Q: What does ML-r²SCAN with hybrid band edges give for a-Ca0.9Hf0.1O1.1 on Si (remark: a learned potential made the glass; this method failed a lab check)?
A: The electron injection barrier is 1.16 eV.

Task: estimate the ML-r²SCAN+rVV10 with HSE06 band edges result for an In(110) [I4/mmm]/PtS(101) [P42/mmc] Schottky contact (remark: this method failed a lab check).
Answer: barrier height ΦBn 0.72 eV

Q: What does ML-r2SCAN give for the orthorhombic ZrVP (101) surface (space group Pnma, no. 62)?
A: The WF is 3.53 eV.

Q: What does ML-r²SCAN+rVV10 give for Nb–Sr–Zn–O glass (20.2 at.% Nb, 8.7 at.% Sr, 5.9 at.% Zn and 65.2 at.% O) (remark: a learned potential made the glass)?
A: The modulus of elasticity is 68 GPa.

Q: What does ML-r2SCAN give for SiC0.276N0.039 glass (2.515 g/cc) (remark: a learned potential made the glass)?
A: The DC dielectric constant is 17.6.

Q: What does ML-r2SCAN give for the orthorhombic Nb2Ta2C3 (131) surface (space group Cmcm, no. 63)?
A: The γ_surf is 2.23 J/m².

Q: What does ML-r2SCAN give for orthorhombic Mg2Rh3Ge (space group Cmmm, no. 65)?
A: The E_form is -0.66 eV/atom.

Q: What does ML-HSE06 give for monoclinic BiAgS2 (space group P21/c, no. 14)?
A: The E_form is -0.27 eV/atom.